Machine-learning estimates for possibly hypothetical materials (not calculations)

1. LiY2Si2(2 1 1) surface [#127]: ML-r2SCAN meta-GGA γ_surf 1.2 J m⁻²
2. PdSe2 (palladium diselenide) [#166]: ML-HSE06+D3 predicted E_gap 0.0 eV
3. Ca2TiO4 [#62], native oxygen interstitial: ML-HSE06 hybrid DFT (remark: further charges may be stable) acceptor ionization energy (0/-1) 2.9 eV
4. HfO2 covered by largely disordered PtY, with 2 interfacial O atoms per nm²: ML-r2SCAN meta-GGA (remark: a learned potential made the glass) work per unit area to separate the interface without relaxation 3.8 J m⁻²
5. Sr2ZnO2(CO3) [#87]: ML-r2SCAN and HSE06 total (electronic + ionic) dielectric constant 15
6. Cr(110) deposited on B-terminated Mo2B(001): ML-r2SCAN+rVV10 (remark: this method failed a lab check) ideal work of separation 4.8 J m⁻²
7. Dy2Nb3Si4 [#92]: ML-r2SCAN meta-GGA (remark: 4f levels left out) predicted E_gap 0.0 eV
8. PbHf0.5Sn0.5O3–KNb0.5Ta0.5O3 heterointerface (substrate: LaScO3(001)): an ML model of a dielectric-dependent hybrid with spin–orbit coupling (remark: this method failed a lab check) Ec(KNb0.5Ta0.5O3) - Ec(PbHf0.5Sn0.5O3) -0.8 eV
9. Y4Ga6O15 [#8]: ML-r2SCAN meta-GGA clamped-ion dielectric permittivity ε(∞) 3.7
10. MgMnSe2(1 1 2) surface [#115]: ML-r2SCAN meta-GGA valence band maximum below the vacuum level 6.0 eV
11. Y5Mg4Al4(2 3 1) surface [#87]: ML-r2SCAN meta-GGA γ_surf 1.1 J m⁻²
12. Al0.8Ca0.2O1.02N0.25 on 4H-SiC: ML-r2SCAN with hybrid band edges (remark: a learned potential made the glass; this method failed a lab check) Ec(Al0.8Ca0.2O1.02N0.25) - Ec(4H-SiC) 0.6 eV